Neural-network predictions for real and hypothetical materials (not simulated directly).

At the ML-r2SCAN with HSE06's shift level, GeO2–Al2O3–MgO glass (84.2 mol% GeO2, 5.3 mol% Al2O3, 10.5 mol% MgO) (remark: a learned potential made the glass; this method failed a lab check) shows an estimated Tauc gap of 4.42 eV.
According to ML-r2SCAN with HSE06's shift, La2O3–TiO2–HfO2 glass (27.4 mol% La2O3, 36.9 mol% TiO2, 35.7 mol% HfO2) (remark: a learned potential made the glass; this method failed a lab check) has an estimated Tauc gap of 4.60 eV.
According to ML-r2SCAN with HSE06's shift, ZrO2–Al2O3–Sc2O3 glass (70.1 mol% ZrO2, 23.4 mol% Al2O3, 6.5 mol% Sc2O3) (remark: a learned potential made the glass; this method failed a lab check) has an estimated Tauc gap of 5.32 eV.
At the ML-r2SCAN with HSE06's shift level, amorphous La50Zr26Fe24 oxide (remark: a learned potential made the glass; this method failed a lab check) shows an estimated Tauc gap of 4.49 eV.